# Predictions of a model fitted to DFT for materials that may not exist

Formula & Space group & System & Theory & Remark & Result \\
\hline
junction between GaAs$_{0.75}$Sb$_{0.25}$ and Zn$_{0.0625}$Mg$_{0.9375}$S grown on GaAs$_{0.4375}$P$_{0.5625}$(001) & - & - & ML-HSE06 + spin-orbit coupling & this method failed a lab check & electron barrier from GaAs$_{0.75}$Sb$_{0.25}$ into Zn$_{0.0625}$Mg$_{0.9375}$S 0.36 eV \\
junction between AlAs$_{0.25}$Sb$_{0.75}$ and In$_{0.4375}$Ga$_{0.5625}$As$_{0.5625}$P$_{0.4375}$ grown on GaSb(001) & - & - & ML-HSE06 + spin-orbit coupling & this method failed a lab check & hole barrier from AlAs$_{0.25}$Sb$_{0.75}$ into In$_{0.4375}$Ga$_{0.5625}$As$_{0.5625}$P$_{0.4375}$ -0.03 eV \\
CoSn(0001)/LaCuO$_{2}$(01$\bar{1}$2) & - & - & ML-r2SCAN+rVV10 with HSE06 band edges & this method failed a lab check & Schottky barrier to the conduction band 1.62 eV \\
In$_{2}$TiO$_{5}$ & Pnma & Mg on the In site, in the growth that favours it most & ML-r2SCAN with HSE06 band edges & further charges may be stable & E$_{form}$ (E$_{F}$ at midgap) 1.19 eV \\
Ag$_{2}$OsO$_{5}$ & Fmm2 & - & ML-r2SCAN+rVV10 & - & E$_{f}$ -0.62 eV atom⁻¹ \\
NaPd$_{5}$Ga$_{2}$ & Immm & - & ML-r²SCAN & - & estimated VBM–CBM gap 0.00 eV \\
CoPtS$_{2}$ & P4$_{2}$/m & (121) facet & ML-r2SCAN+rVV10 & - & E$_{vac}$ − E$_{VBM}$ 5.49 eV \\
TlY(BO$_{3}$)$_{2}$ & R$\bar{3}$ & N on the O site & ML-r2SCAN with HSE06 band edges & further charges may be stable & (0/-) charge transition level above the VBM 2.43 eV \\